Estimated by a model fitted to DFT

crystal, functional, remark, ideal work of separation (W_sep) [J/m2]
P-6m2 WC(11-20) on Cmcm CaSO4(010), ML-estimated r2SCAN+rVV10, this method failed a lab check: work of separation, 0.59
film of MgI2 (0001) [P-3m1] on K2HgO2 (110) [I4/mmm], ML-estimated r2SCAN+rVV10, -, 0.21
film of Cu2SnTe3 (010) [Imm2] on ZrB12 (110) [Fm-3m], ML-estimated r2SCAN+rVV10, -, 1.7
film of NiGe (011) [Pnma] on CuAu3 (100) [Pm-3m], ML-estimated r2SCAN+rVV10, -, 2.49
film of Bi (01-12) [R-3m] on Ag3Sn (001) [Pmmn], ML-estimated r2SCAN+rVV10, -, 0.95
film of BaNbO3 (100) [Pm-3m] on BeTe (110) [F-43m], ML-estimated r2SCAN+rVV10, this method failed a lab check: work of separation, 0.77
film of Pt3Ge (101) [I4/mcm] on Hf3AlN (001) [Cmcm], ML-estimated r2SCAN+rVV10, -, 4.45
film of ZnO2H2 (001) [P2_12_12_1] on B6O (10-11) [R-3m], ML-estimated r2SCAN+rVV10, -, 2.81
Fd-3m SrPd2(110) on Fm-3m YP(100), ML-estimated r2SCAN+rVV10, -, 1.93
film of PdHg (110) [P4/mmm] on LiTl (111) [Pm-3m], ML-estimated r2SCAN+rVV10, -, 1.53
film of KO (111) [Cmce] on Sr3P2O8 (0001) [R-3m], ML-estimated r2SCAN+rVV10, -, 0.61
Pm-3m VIr3(110) on P21/c LaTaO4(100), ML-estimated r2SCAN+rVV10, this method failed a lab check: work of separation, 2.04